crystal	space group	case	theory	remark	result
SiC	P63mc	Al on Si's site	an ML model of the study of a defect (r2SCAN, against HSE06's band edges, with one trapped carrier's self-interaction removed)	further charges may be stable	E_f(defect) at EF = (EV + EC)/2 for the most favorable chemical potentials 0.65 eV
barium aluminum oxide BaAl4O7	Pmn2_1	point defect N(O), at the defect's most favorable μ limit	ML-r2SCAN with HSE06 band edges	further charges may be stable	energy of defect formation with the Fermi level at the gap centre 1.65 eV
gallium fluoride	Pm-3m	point defect Ga(i), at the defect's most favorable μ limit	ML-r2SCAN with HSE06 band edges	further charges may be stable	energy of defect formation with the Fermi level at the gap centre -0.18 eV
magnesium palladium platinum sulfide Mg30PdPtS32	Im-3m	point defect S(Mg), at the defect's most favorable μ limit	ML-r2SCAN+rVV10 with HSE06 band edges	further charges may be stable	energy of defect formation with the Fermi level at the gap centre 2.47 eV